According to ML-r2SCAN+U, the (11-1) surface of AgNi(FO3)2 (C2/c) (from the bulk band edges) has an ionization energy of 7.56 eV.